Neither calculated nor measured, every value below is a machine-learned model's estimate of what the named method would find. Some random noise has been added.

Note on the dopant-decorated vacancy Be3BiV in Ge (Fd-3m): full dissociation energy (cost of separating the cluster into a vacancy and individual dopants, all neutral) with estimated HSE06 is about 4.1 eV.
For the segregation energy of Ga at a site normally held by Ge in the interfacial region of TiC (rock salt)/Ge(111) (remark: an idealized interface), estimated r2SCAN yields -0.32 eV.
At the estimated HSE06 level, the defect binding energy (pair and separate parts all uncharged, positive means bound) for an extra Ni atom between lattice sites as a nearest neighbour of the W_B substitutional defect in zinc-blende BAs is about 1.7 eV.
In estimated r2SCAN, the segregation energy per atom (most stable interface position minus a position inside the semiconductor) associated with Na at an interstitial site at the boundary between Si(111) and a film of Pt2Si (ThH2 type) (remark: an idealized interface) is about -0.9 eV.
[estimated r2SCAN] The dopant segregation energy (positive if the dopant prefers the semiconductor interior to every interface site) for one vanadium atom in an interstitial position at the junction of Zr2Si (relaxed from COD 2310931) and SiGe(110) (remark: an idealized interface) is about -2.3 eV.
Next is an extra C atom between lattice sites and a single Sc atom replacing Ga in adjacent positions in the β-Ga2O3 lattice, where estimated HSE06 puts the pair binding energy (energy of the isolated neutral defects minus that of the neutral pair) at -0.3 eV.
Going by estimated HSE06, the neutral binding energy (referenced to the two isolated neutral defects, positive if pairing is favoured) for a single Ag interstitial directly beside the Mo interstitial in zinc-blende ZnSe should be 0.6 eV.
The short answer is that the estimated HSE06 binding energy (drop in energy from two distant neutral defects to one neutral pair) for the Sc_Ge substitutional defect directly beside the Ge vacancy in quartz-type GeO2 is about 3.4 eV.
The estimated HSE06 result for the pairing energy (isolated neutral defects minus neutral pair, positive if bound) of InGaZnO4 with B at an interstitial site sitting right next to As substituting for O is 1.8 eV.
